Surrogate-model predictions

Crystal & Theory & Remark & Ideal work of separation [J/m²] \\
\hline
hexagonal YB2(10-11)/orthorhombic LiC(011) stack & ML-r2SCAN+rVV10 & this method failed a lab check: work of separation & 1.01 \\